compound; symmetry; functional; result
Ba3Mg4C9Se; Amm2; ML-r2SCAN meta-GGA; second-order elastic constant C12 40 GPa
Hf5Fe4Pd; P4/mmm; ML-r2SCAN meta-GGA; (ρλ)_max (worst transport axis) 43 ×10⁻¹⁶ Ω m²
BeAgAs; P4/nmm, #129; ML-r2SCAN meta-GGA; sub-bandgap reflectance 0.33
KHfO5P; C2/c, #15; ML-r2SCAN meta-GGA; second-order elastic constant C13 37 GPa